Surrogate-model predictions

surrogate HSE06 gives C on O's site next to interstitial Co in HfO2 in Pca21 a binding energy of the complex (energy cost of separating the pair) for (C_O–Co_i)⁻ from C_O²⁻ + Co_i⁺ of 1.29 eV.

ML-predicted HSE06 gives an aluminum–germanium defect pair (AlSi–GeSi) in 3C-CSi in F-43m a binding energy of the complex (energy cost of separating the pair) for Fermi energy at mid-gap of -0.07 eV.